Machine-learning estimates for materials that may not exist.

platinum ditelluride/cadmium selenide (000-1) was studied in ML-DFT (r2SCAN), where its specific interfacial energy equals 0.43 J/m2.
platinum silicide/indium phosphide (100) was studied in ML-DFT (r2SCAN), where its specific interfacial energy equals 0.69 J/m2.
Ca2In/zinc oxide (10-10) was studied in ML-DFT (r2SCAN), where its specific interfacial energy equals -3.38 J/m2.
dimolybdenum carbide/zinc sulfide (001) was studied in ML-DFT (r2SCAN), where its specific interfacial energy equals 1.52 J/m2.
titanium silicon carbide/zinc oxide (10-10) was studied in ML-DFT (r2SCAN), where its specific interfacial energy equals -3.10 J/m2.
Zr2Ga on InGaAs2(110) was studied in ML-DFT (r2SCAN), where its specific interfacial energy equals -0.14 J/m2.
Pd2Ge/F-terminated diamond(110) was studied in ML-DFT (r2SCAN), where its specific interfacial energy equals -3.59 J/m2.
Gd3Si5/Ga2AsSb(001) was studied in ML-DFT (r2SCAN), where its specific interfacial energy equals 0.04 J/m2.
yttrium dicarbide/SiGe(100) was studied in ML-DFT (r2SCAN), where its specific interfacial energy equals 0.07 J/m2.
RhSb/SiGe(100) was studied in ML-DFT (r2SCAN), where its specific interfacial energy equals 0.36 J/m2.
ZrGa/H-terminated diamond(100) was studied in ML-DFT (r2SCAN), where its specific interfacial energy equals 1.77 J/m2.
Within ML-DFT (r2SCAN), ZrZn/gallium phosphide (100) is found to have a specific interfacial energy of -0.38 J/m2.
Within ML-DFT (r2SCAN), titanium diboride/aluminum arsenide (110) is found to have a specific interfacial energy of 2.27 J/m2.
Within ML-DFT (r2SCAN), hafnium carbide/In2AsP(110) is found to have a specific interfacial energy of 0.70 J/m2.
Within ML-DFT (r2SCAN), ZrRuSi/indium phosphide (110) is found to have a specific interfacial energy of 0.58 J/m2.
ScIr2/gallium antimonide (110) was studied in ML-DFT (r2SCAN), where its specific interfacial energy equals 0.38 J/m2.